Surrogate-model predictions

formula; functional; remark; W_sep [J/m^2]
ZrRh3 (110) (Pm-3m)/Zr5Te4 (100) (I4/m) junction; surrogate r2SCAN+rVV10; -; 3.45
W (100) (Pm-3n)/CoAl2O4 (100) (Fd-3m) junction; surrogate r2SCAN+rVV10; this method failed a lab check: work of separation; 2.85
MnPt (110) (P4/mmm)/Bi2S3 (100) (Pnma) junction; surrogate r2SCAN+rVV10; this method failed a lab check: work of separation; 1.43
RuGa2 (111) (Fddd)/BaMg2Sb2 (10-11) (P-3m1) junction; surrogate r2SCAN+rVV10; -; 1.35
CaTiSiO5 (100) (P21/c)/Bi2Se3 (0001) (R-3m) junction; surrogate r2SCAN+rVV10; -; 0.29
Sr3SiO (010) (Pnma)/BeS (110) (F-43m) junction; surrogate r2SCAN+rVV10; -; 0.97
I4/mmm WSi2(001) on P-3m1 TiSe2(0001); surrogate r2SCAN+rVV10; -; 0.99
AgGaS2 (101) (I-42d)/TiPtSn (110) (F-43m) junction; surrogate r2SCAN+rVV10; -; 1.69